A fitted model's guesses for possibly hypothetical materials:

When MnNi3Sn4 (Immm) is calculated with ML-r²SCAN, the bare plasma frequency ω_pl is 3.81 eV.
When LaSc2Se3S3 (P21/c) is calculated with ML-r²SCAN, the bare plasma frequency ω_pl is 3.83 eV.
We ran ML-r²SCAN on Ca2Ta3Fe2Ge3Pt2 (#129) and found that its bare plasma frequency ω_pl is 2.24 eV.
When AuSb3Se3 (P21/m) is calculated with ML-r2SCAN+rVV10, the bare plasma frequency ω_pl is 4.41 eV.